Estimated by a model fitted to DFT

Compound; Space group; Case; Functional; Result
3C-SiC; F-43m; C on Si's site next to Hf on Si's site; surrogate HSE06; pair binding energy for neutral pair from neutral constituents (isolated defects minus complex) 0.23 eV
β-Ga2O3; C2/m; Mo on Ga's site next to interstitial Ga; estimated HSE06; pair binding energy for (Mo_Ga–Ga_i)⁻¹ formed from Mo_Ga⁰ + Ga_i⁺¹ + 2 e⁻ (isolated defects minus complex) 0.8 eV
HfZrO4; Pc; As on Zr's site next to Ta on Hf's site, an ordered alloy; ML-predicted HSE06; pair binding energy for neutral pair from neutral constituents (isolated defects minus complex) 1.9 eV
m-ZrO2; -; (Cl_i + C_O) complex; estimated HSE06; pair binding energy for (C_O–Cl_i)⁺¹ formed from C_O⁺¹ + Cl_i⁰ (isolated defects minus complex) 1.85 eV
diamond-cubic Ge; Fd-3m; Al on Ge's site next to In on Ge's site; ML-estimated HSE06; pair binding energy for Fermi energy at mid-gap (isolated defects minus complex) -0.64 eV
HfO2; Pca21; P on O's site next to Zr on Hf's site; ML-HSE06; pair binding energy for Fermi level at the host's own trapped hole's level (isolated defects minus complex) 0.1 eV
α-GaN; -; (Hf_Ga + B_Ga) complex; surrogate HSE06; pair binding energy for (B_Ga–Hf_Ga)⁺¹ formed from B_Ga⁰ + Hf_Ga⁺¹ (isolated defects minus complex) 0.16 eV
wurtzite AlN; -; (Mn_Al + Mg_Al) complex; estimated HSE06; pair binding energy for Fermi energy at the conduction band edge (isolated defects minus complex) -0.56 eV
α-quartz SiO2; P3221; Be on Si's site next to Sn on Si's site; surrogate HSE06; pair binding energy for Fermi energy at the conduction band edge (isolated defects minus complex) -1.26 eV
hexagonal La2O3; -; (P_La + N_O) complex; ML-HSE06; pair binding energy for (N_O–P_La)⁺⁷ formed from N_O⁺⁵ + P_La⁺² (isolated defects minus complex) 0.51 eV
diamond (C); -; (H_i + Pt_C) complex; ML-HSE06; pair binding energy for neutral pair from neutral constituents (isolated defects minus complex) 2.04 eV
diamond cubic Si; Fd-3m; Se on Si's site next to interstitial Li; ML-HSE06; pair binding energy for (Se_Si–Li_i)⁺² formed from Se_Si⁺¹ + Li_i⁺¹ (isolated defects minus complex) -0.23 eV
2H-WS2; -; (Nb_W + Br_S) complex; ML-predicted HSE06; pair binding energy for (Br_S–Nb_W)⁰ formed from Br_S⁺¹ + Nb_W⁻¹ (isolated defects minus complex) 0.63 eV
theta-Al2O3; -; (F_i + Na_Al) complex; ML-estimated HSE06; pair binding energy for (Na_Al–F_i)⁻³ formed from Na_Al⁻² + F_i⁻¹ (isolated defects minus complex) -0.45 eV
wurtzite ZnO; P6_3mc; (Be_Zn + Be_Zn) complex; estimated HSE06; pair binding energy for (Be_Zn–Be_Zn)⁺¹ formed from Be_Zn⁰ + Be_Zn⁺¹ (isolated defects minus complex) 0.18 eV
Cu2O; Pn-3m; B on Cu's site next to Si on Cu's site; surrogate HSE06; pair binding energy for (B_Cu–Si_Cu)⁺¹ formed from B_Cu⁰ + Si_Cu⁺¹ (isolated defects minus complex) 0.35 eV